Estimates, from a fitted model

For each compound: ML-estimated elastic constant C12 [GPa]; ML-estimated bulk modulus B [gigapascals]; ML-estimated Debye temperature [K]
NiSO<sub>3</sub> 60 87 490
Al<sub>3</sub>YYb 29.4 73 350
CoGeH<sub>6</sub> 12.0 25.9 379
LuBr<sub>3</sub> (R-3, No. 148) 9.4 16.4 136
InAs<sub>0.03</sub>P<sub>0.97</sub> 56 68 301
Ta<sub>0.79</sub>W<sub>0.21</sub> 168 216 274
SrTaCo 35.0 56 199
Ta<sub>2</sub>CoSr<sub>3</sub>O<sub>9</sub> 104 157 424
Ta<sub>0.01</sub>La<sub>0.99</sub> (P6<sub>3</sub>/mmc, No. 194) 20.5 27.4 143
K<sub>0.7</sub>Pt<sub>0.3</sub> 13.1 18.0 156
TlCaF<sub>3</sub> 28.3 49.3 263
Pt<sub>0.7</sub>Rh<sub>0.3</sub> 225 271 300
Ta<sub>0.9</sub>O<sub>0.1</sub> 164 216 253
InCCe 48.5 80 254
Fe<sub>2</sub>HoB<sub>2</sub>C 124 181 478
NbMg<sub>2</sub>LaO<sub>6</sub> 104 142 514
LuV0.08P0.92O4 36.8 157 471
Mn2.43Fe0.47Ca0.1128Sr0.0072Al1.98Si3O12 110 178 727
Pb<sub>2</sub>VLaS<sub>6</sub> 25.5 41.4 209
VSi<sub>2</sub>Ni<sub>2</sub>Pt<sub>3</sub> 181 219 288
RhCoP 161 216 401
Mn<sub>2.43</sub>Fe<sub>0.47</sub>Ca<sub>0.12</sub>Al<sub>1.92</sub>Cr<sub>0.06</sub>Ge<sub>3</sub>O<sub>12</sub> 119 174 605
MnSi<sub>3</sub> 59 143 729
Bi<sub>2</sub>Ag<sub>3</sub>F<sub>9</sub> 47.8 55 208
Nd<sub>3</sub>P<sub>7</sub>O<sub>22</sub> 37.6 70 417
ZrAl<sub>0.3</sub>B<sub>11.7</sub> 124 222 937
PdNaKSe<sub>2</sub>O<sub>7</sub> 19.0 27.4 261
Zn0.01H0.99 0.463 0.85 131
Sn<sub>7</sub>AgEu<sub>8</sub>Nd 23.3 43.6 191
MnRb<sub>5</sub>F<sub>9</sub> 18.7 29.8 230
ZrSi0.282C0.658 91 173 592
Tb<sub>0.9</sub>Dy<sub>0.1</sub> (P6<sub>3</sub>/mmc, No. 194) 25.6 39.4 168